Estimates, from a fitted model

# ML-estimated band gap [eV]; ML-estimated thermal conductivity k [W/(m K)]; ML-estimated polycrystalline Young's modulus [GPa]; ML-estimated formation enthalpy [eV/atom]
HoTa0.04Nb0.96O4: 4.87 2.67 174 -3.47
LaSbS₃: 1.68 0.79 55 -1.39
Sr₂.₉₁Ca₀.₀₉CuIrO₆: 0.65 1.91 128 -2.17
Na₂.₉₄K₀.₀₆TiF₆: 3.05 1.88 58 -3.30
FeIn₂TlSe₅: 1.31 0.98 36.7 -0.52
Tb3Si2Se8I (space group C2/c): 2.04 0.74 58 -1.39
MnCO₂: 4.29 4.37 75 -1.56
LaKSe₄: 1.76 1.12 43.2 -1.40
HfTeO: 1.23 3.92 81 -2.34
ZnPSe2.7S0.3: 2.47 1.56 41.4 -0.44
Sn₆H₂O₁₃: 3.70 7.3 196 -1.79
CsPrZnS3: 3.20 0.93 44.9 -1.77
Zn₀.₀₈Cd₀.₉₂Ga₂Se₄: 2.38 2.16 56 -0.75
LiNdSe₂: 2.43 1.91 63 -1.89
Cs₄MnI₆: 4.11 0.54 14.5 -1.54
SrPdH₆O₆: 2.47 1.64 58 -1.31
V₃CoCl₂O₆: 1.48 2.77 76 -2.13
Te0.88P0.12: 0.75 1.22 28.3 0.02
RbTmCdSe₃: 2.49 1.02 41.3 -1.52
Li₇Co₂O₆: 1.92 4.74 103 -1.87
Ba₄AlAgSe₆: 2.65 0.65 55 -1.80
Te₀.₈₅CdS₀.₁₅: 1.44 1.81 39.9 -0.54
In₅As₇Se₆S₃: 1.42 0.96 39.7 -0.38
Ba3CaS4: 3.68 2.79 70 -2.39
RbDy₂Cl₆.₇₂F₀.₂₈: 6.17 0.76 30.5 -2.61
SiTl2ZnTe4: 1.03 0.499 29.0 -0.34
BaSeF6 (space group Fdd2): 6.27 1.00 37.6 -2.68
CaZrB₃N₅: 3.33 7.7 188 -1.42
Ga2Se0.32Te2.68: 1.15 1.69 45.4 -0.56
TlBiTeSe: 0.05 0.69 50.0 -0.31
Ga₇Sb₃As₄: 0.78 12.2 97 -0.31
ZnW₀.₇Cr₀.₃O₄: 2.85 2.19 116 -2.01